Estimated by a model fitted to DFT

Compound, System, Method, Migration barrier [eV]
4H-SiC, "v_{C}-mediated Co_{C} diffusion, q = +3", surrogate DFT (r2SCAN), 5.23